Q: What does ML-r2SCAN+rVV10 give for amorphous Si68B17Al15 oxide (remark: a learned potential made the glass)?
A: The density is 2.20 g/cm³.

Task: estimate the ML-r2SCAN+rVV10 result for a KO(110) [Cmce]/V₃Si(110) [Pm3̄n] stack (remark: this method failed a lab check).
Answer: work of separation 3.48 J/m²

Q: What does ML-HSE give for the (110) surface of Ca4SmCu3O14 in C2 (from the bulk band edges) (remark: 4f levels left out)?
A: The ionization energy is 6.01 eV.

Q: What does ML-HSE give for the BiLaOS₂ (2 1 0) surface in Pmn2₁, No. 31 (from the bulk band edges)?
A: The ionization energy is 5.29 eV.

Q: What does ML-r2SCAN+rVV10 give for Pb and S on each other's sites in PbS in Fm-3m (charge: 0)?
A: The energy to exchange two nearby atoms is 4.72 eV.

Task: estimate the ML-r²SCAN result for MnHfGe in Pnma, No. 62.
Answer: plasma frequency 1.45 eV

Task: estimate the ML-r²SCAN result for Ge3N4 in Fd-3m.
Answer: mean lattice thermal conductivity with one isotope of each element at 300 K by the Boltzmann equation in r2SCAN 56 W/(m K)

Task: estimate the ML-HSE result for TiCuOBr in R3m, No. 160.
Answer: estimated band gap 1.01 eV

Q: What does ML-r²SCAN give for Nb₀.₆₃La₀.₁₉Ti₀.₁₈O₂.₂₂ glass (remark: a learned potential made the glass)?
A: The static dielectric constant is 24.8.

Q: What does ML-r2SCAN+rVV10 give for a CoSi(100) [P2₁3]/GeO₂(110) [P4₂/mnm] stack (remark: this method failed a lab check)?
A: The work of separation is 1.30 J/m².

Q: What does ML-r2SCAN+rVV10 with HSE06 band edges give for monolayer phosphorene in contact with Pd(111) (remark: this method failed a lab check)?
A: The electron barrier is 0.50 eV.

Task: estimate the ML-r2SCAN+U and HSE06 result for SrLa2IrO6 in P21/c.
Answer: static dielectric constant 20.2